monolayer PdS2 on TaN(100)
functional: ML-r²SCAN+rVV10 with HSE06 band edges
remark: this method failed a lab check
electron barrier height: 0.97 eV

a-HfO2 with a Zr3Ca overlayer
functional: ML-r²SCAN
remark: a learned potential made the glass
unrelaxed work of separation: 3.04 J m⁻²

CCa2O4 (Pnma), (111) facet
functional: ML-r²SCAN
surface energy σ: 0.83 J m⁻²

Br3Cd2Cl3K2Se4W2 (P3)
functional: ML-r²SCAN+rVV10
predicted energy gap: 1.36 eV

gallium(III) oxide (R-3m), (0001) facet
functional: ML-r²SCAN
IP: 8.59 eV

La3Ga (Pnma), (011) surface
functional: ML-r²SCAN
work function Φ: 2.77 eV

Cu2Ir4Lu5Pb2Pt4Sb8Y5 (I-4)
functional: ML-r²SCAN
bulk elastic modulus: 109 GPa

Te6UY (Amm2)
functional: ML-r²SCAN+rVV10
free-carrier plasma frequency: 5.06 eV

amorphous WNbOxNy (W:Nb = 95:5, O:N = 65:35)
functional: ML-r²SCAN
remark: a learned potential made the glass
static dielectric constant ε0: 16.7

FeIn3Sm (Pm-3m)
functional: ML-r²SCAN
remark: 4f levels left out
predicted energy gap: 0.00 eV

amorphous Si0.78Sr0.22O1.78
functional: an ML model of a learned potential
density: 2.74 g/cm^3

Cr3Cu3In2 (Pmmm)
functional: ML-r²SCAN
shear modulus G: 48.3 GPa